Approximate values from a learned model (not first-principles results):

At the ML-DFT-r2SCAN level, YInTe3 (Cmc21, #36) shows an electron band mass of 0.5 m_e. At the ML-DFT-r2SCAN level, crystalline NbRu on amorphous SiO2 (remark: a learned potential made the glass; this method failed a lab check) shows an effective gate work function φm,eff of 4.2 eV.